A fitted model's guesses for real and hypothetical materials (not first-principles results)

At the ML-r²SCAN shifted to the HSE06 gap level, AlAsO3 (space group P1) shows a direct absorption edge (α = 1 μm⁻¹) of 5.43 eV.
At the ML-r²SCAN shifted to the HSE06 gap level, Sr2SiO3Cl2 (space group I4/m) shows a direct absorption edge (α = 1 μm⁻¹) of 7.04 eV.
According to ML-r²SCAN shifted to the HSE06 gap, HoSeF (space group Pnma) has a direct absorption edge (α = 1 μm⁻¹) of 3.90 eV.
According to ML-r²SCAN shifted to the HSE06 gap, NbON (space group C2/m) has a direct absorption edge (α = 1 μm⁻¹) of 3.04 eV.
According to ML-r²SCAN shifted to the HSE06 gap, Mg2ZrGeN4 (space group Pm) has a direct absorption edge (α = 1 μm⁻¹) of 2.91 eV.
According to ML-r²SCAN+rVV10 shifted to the HSE06 gap, C32H28Br2Sb8O2 (space group P-1) has a direct absorption edge (α = 1 μm⁻¹) of 1.82 eV.
At the ML-r²SCAN+U shifted to the HSE06 gap level, Cu(BrF4)F (space group C2/c) shows a direct absorption edge (α = 1 μm⁻¹) of 3.75 eV.
According to ML-r²SCAN+rVV10 shifted to the HSE06 gap, HgTlAlSe4 (mercury thallium aluminum selenide) (space group I-4) has a direct absorption edge (α = 1 μm⁻¹) of 1.53 eV.
According to ML-r²SCAN+U shifted to the HSE06 gap, SrCd(PS4)2 (space group C2/m) has a direct absorption edge (α = 1 μm⁻¹) of 3.31 eV.
According to ML-r²SCAN shifted to the HSE06 gap, AlMn2Si6 (space group C222) has a direct absorption edge (α = 1 μm⁻¹) of 1.24 eV.
At the ML-r²SCAN+rVV10 shifted to the HSE06 gap level, RbAg2PSe4 (space group I222) shows a direct absorption edge (α = 1 μm⁻¹) of 2.45 eV.
According to ML-r²SCAN shifted to the HSE06 gap, Na2CdSiO4 (space group I-4) has a direct absorption edge (α = 1 μm⁻¹) of 4.77 eV.
According to ML-r²SCAN+rVV10 shifted to the HSE06 gap, Sb2NI2Cl (space group Ibam) has a direct absorption edge (α = 1 μm⁻¹) of 2.45 eV.
According to ML-r²SCAN+rVV10 shifted to the HSE06 gap, In2I2Br4O5F10 (space group P-1) has a direct absorption edge (α = 1 μm⁻¹) of 3.58 eV.
According to ML-r²SCAN+U shifted to the HSE06 gap, Co3V2Si3O12 (space group P-1) has a direct absorption edge (α = 1 μm⁻¹) of 2.64 eV.
According to ML-r²SCAN+rVV10 shifted to the HSE06 gap, Rb2PdBr4Cl2 (space group I4/mmm) has a direct absorption edge (α = 1 μm⁻¹) of 2.19 eV.